Machine-learning estimates, not calculations

Pt3Sn(111) on AlF3(11−20) (rhombohedral trifluoride structure)
functional: surrogate r2SCAN+rVV10
remark: this method failed a lab check: a work of adhesion's change between two substrates
separation work: 0.33 J/m^2

hexagonal TaB2(10-11) on a cubic MgRh2O4(110) substrate
functional: surrogate r2SCAN+rVV10
remark: this method failed a lab check: work of separation
ideal work of separation (W_sep): 3.18 J/m^2

cubic GaAs(110) on a tetragonal LaOCl(001) substrate
functional: surrogate r2SCAN+rVV10
ideal work of separation (W_sep): 0.2 J/m^2

Pm-3m ScPt(110) on P21/m MoTe2(001)
functional: surrogate r2SCAN+rVV10
ideal work of separation (W_sep): 1.27 J/m^2

hexagonal Ru(10-10) on a cubic BaF2(110) substrate
functional: surrogate r2SCAN+rVV10
remark: this method failed a lab check: work of separation
ideal work of separation (W_sep): 1.03 J/m^2

I4/mmm Ba2ZrS4(001) on Fm-3m KCl(100)
functional: surrogate r2SCAN+rVV10
ideal work of separation (W_sep): 0.29 J/m^2

tetragonal Sr3Ti2O7(001) on a tetragonal LaOF(001) substrate
functional: surrogate r2SCAN+rVV10
ideal work of separation (W_sep): 1.37 J/m^2

cubic Pd3Sn(111) on a trigonal BaMg2P2(0001) substrate
functional: surrogate r2SCAN+rVV10
remark: this method failed a lab check: work of separation
ideal work of separation (W_sep): 1.46 J/m^2

interface between Ag(111) and MoN(0001) (δ-MoN type)
functional: surrogate r2SCAN+rVV10
remark: this method has passed no lab check, and failed one on pairs that react
separation work: 1.75 J/m^2

tetragonal ZrO2(001) on a monoclinic SrSiO3(11-1) substrate
functional: surrogate r2SCAN+rVV10
ideal work of separation (W_sep): 1 J/m^2

cubic Au(111) on a tetragonal InBi(001) substrate
functional: surrogate r2SCAN+rVV10
ideal work of separation (W_sep): 0.98 J/m^2

orthorhombic Ag2SiO3(001) on a cubic AlP(110) substrate
functional: surrogate r2SCAN+rVV10
ideal work of separation (W_sep): 1.39 J/m^2

cubic TbAs(100) on a hexagonal YSi2(11-20) substrate
functional: surrogate r2SCAN+rVV10
ideal work of separation (W_sep): 1.08 J/m^2

cubic Ag(111) on a cubic Nb3Te(110) substrate
functional: surrogate r2SCAN+rVV10
ideal work of separation (W_sep): 2.99 J/m^2

cubic YPt2(100) on an orthorhombic BaAu2P4(001) substrate
functional: surrogate r2SCAN+rVV10
remark: this method failed a lab check: work of separation
ideal work of separation (W_sep): 2.59 J/m^2

trigonal Co2AlSi2(0001) on a hexagonal BN(0001) substrate
functional: surrogate r2SCAN+rVV10
remark: this method failed a lab check: work of separation
ideal work of separation (W_sep): 0.38 J/m^2